Sc2SrSiO6 in P2_12_12_1
functional: ML-r2SCAN
transverse sound speed: 4.07 km/s

Cu3Ni in C2/m
functional: ML-r2SCAN
transverse sound speed: 2.65 km/s

AgCaTeBr in P4/nmm
functional: ML-r2SCAN
transverse sound speed: 1.69 km/s

IrAgIn in Cmmm
functional: ML-r2SCAN
transverse sound speed: 2.00 km/s

Os8Hf7Lu in Pm-3m
functional: ML-r2SCAN
transverse sound speed: 2.63 km/s

Rh2Pd4WMg in P4/mmm
functional: ML-r2SCAN
transverse sound speed: 2.74 km/s

In3Sc7 in P4/mcc
functional: ML-r2SCAN
transverse sound speed: 2.91 km/s

Au2Rh3In3Mg5 in R3
functional: ML-r2SCAN
transverse sound speed: 2.00 km/s

CaZnGa2 in Cmcm
functional: ML-r2SCAN
transverse sound speed: 2.58 km/s

NiMg2Sc in I4/mmm
functional: ML-r2SCAN
transverse sound speed: 2.92 km/s

Cu2GdLiF8 in I222
functional: ML-r2SCAN
transverse sound speed: 2.43 km/s

SbBr in C2/m
functional: ML-r2SCAN+rVV10
transverse sound speed: 1.37 km/s